- IrZnCuO$_4$ (Imma, orthorhombic): ML-r2SCAN zone-center wavenumber ν$_{LO}$ of the highest longitudinal mode 663 cm^-1
- VO$_3$ (Aea2, orthorhombic): ML-r²SCAN+SOC valence-band spin splitting 0.04 meV
- Ti$_4$MnNiCaMgO$_{12}$ (P1, triclinic): ML-r²SCAN+U electron density-of-states effective mass 8.5 m0
- PtNb$_9$Ni$_2$ (P4/mmm, tetragonal): ML-r2SCAN magnetic moment per atom 0.001 μ_B/atom